Estimates, from a fitted model

Columns: ML-estimated bandgap [eV]; ML-estimated formation enthalpy [eV/atom]
Ba3Sn0.36Bi2.64Se8: 0.83 -1.18
Zr0.981Hf0.019S1.01Se0.99: 1.36 -1.65
Sb1.8Sm0.2Se3: 0.93 -0.43
KAl0.9S1.1O6: 7.53 -2.21
SnH5CI1.05Br1.95N2: 2.08 -0.36
lanthanum vanadium chromium oxide La2VCrO6: 1.25 -3.21
strontium silver tin selenide SrAg2SnSe4: 1.23 -0.78
Ba12Cs3Al3Se8S10: 3.23 -2.09
Na2Ga2Fe2Se3O13: 2.55 -1.57
BaPtS3 (P21/c): 1.40 -1.16
MnPSe2.11S0.89: 2.51 -0.56
Pb6Te0.12B2MoO11.88: 2.78 -1.72
Cd2Cl7Cs9I18Pd3: 1.20 -1.15
Cu3NbO3.42Se0.58: 1.94 -1.41
Ba9P4S15: 3.37 -1.78
AgCu0.4Mn1.6SbO4 (I-42m): 2.00 -1.41
NaKSiO3: 6.12 -2.70
K3MoO4F: 4.66 -2.35
aluminium monosulfide: 2.64 -1.22
cerium copper silver selenide Ce2CuAgSe4: 1.57 -1.47
VGeIr: 0.85 -0.48
cadmium titanium chloride Cd4Ti2Cl3: 1.15 -0.91
RbLaZnSe3: 2.74 -1.64
Ca0.1AlB0.9SnO4: 3.70 -2.61